Surrogate-model predictions

ML-estimated r²SCAN+rVV10 predicts that Pnma PdSi (011) deposited on I4/mmm Ba2ZnN2 (110) (remark: this method failed a lab check: work of separation) has an interfacial work of separation of 2.05 J m⁻². ML-estimated r²SCAN+rVV10 predicts that Cmcm ZrSi (001) deposited on P6_3/mmc MoSe2 (0001) (remark: this method failed a lab check: work of separation) has an interfacial work of separation of 0.69 J m⁻². ML-estimated r²SCAN+rVV10 gives P4/mmm CuAu (101) deposited on Fm-3m NbC (100) an interfacial work of separation of 2.05 J m⁻². ML-estimated r²SCAN+rVV10 predicts that Pnma YCuS2(001) on P-3m1 Pr2O2S(0001) has an interfacial work of separation of 0.59 J m⁻².